Estimates for ideal, clean interfaces

a cubic ScAs (100)/cubic SrS (100) junction was studied in estimated r²SCAN+rVV10 (remark: this method failed a lab check: work of separation), where its work of separation equals 0.5 J/m². Within estimated r²SCAN+rVV10, a tetragonal SnO2 (100)/orthorhombic LaScO3 (100) junction is found to have a work of separation of 2.4 J/m². a CsCl-type SmRh (100)/hexagonal Hf3Al3C5 (0001) junction was studied in estimated r²SCAN+rVV10, where its work of separation equals 4 J/m². Within estimated r²SCAN+rVV10, a cubic BaO (100)/zinc-blende ZnTe (100) junction is found to have a work of separation of 0.7 J/m². a cubic ScAl3 (111)/C15 YNi2 (111) junction was studied in estimated r²SCAN+rVV10, where its work of separation equals 2.9 J/m². Within estimated r²SCAN+rVV10, a fcc Pb (110)/orthorhombic AlTaO4 (010) junction (remark: this method failed a lab check: work of separation) is found to have a work of separation of 0.5 J/m². I41/amd YSi2(101) on R-3m LiRhO2(10-14) was studied in estimated r²SCAN+rVV10 (remark: this method failed a lab check: work of separation), where its work of separation equals 2.8 J/m². Within estimated r²SCAN+rVV10, a HfO2 (010) (Pbca)/tetragonal BiOF (001) junction is found to have a work of separation of 2 J/m². Within estimated r²SCAN+rVV10, an orthorhombic Pb2OClF (010)/orthorhombic YCuS2 (100) junction is found to have a work of separation of 0.7 J/m². a rutile IrO2 (101)/monoclinic TaSb2 (10-1) junction was studied in estimated r²SCAN+rVV10, where its work of separation equals 2.4 J/m². Within estimated r²SCAN+rVV10, I4/m Ti5Te4(110) on I41/amd ScPO4(110) (remark: this method failed a lab check: work of separation) is found to have a work of separation of 0.4 J/m². Within estimated r²SCAN+rVV10, Fd-3m LaNi2(111) on F-43m TmNiSb(100) (remark: this method failed a lab check: work of separation) is found to have a work of separation of 2.3 J/m².